Approximate values from a learned model for known or invented materials (not calculations):

formula, symmetry, method, lattice vibrational free energy at 298 K [meV atom⁻¹]
BaY6Si3Sc6O24F2, "P3m1, trigonal", ML-r²SCAN, 47
Bi3SeF7, "P3m1, trigonal", ML-r2SCAN+rVV10, -19
K2ZnP2O7, P42/mnm, ML-r²SCAN, 51
ScEr2Te3As3, "Pnma, orthorhombic", ML-r²SCAN, -44
BiCaO3, "R3, rhombohedral", ML-r²SCAN, 19
Cu2CsBrCl2, "P21/m, monoclinic", ML-r2SCAN+rVV10, -61
U4PbO12, "C2/m, monoclinic", ML-r2SCAN+U, 13
CuGdSb2, "P4/nmm, tetragonal", ML-r²SCAN, -55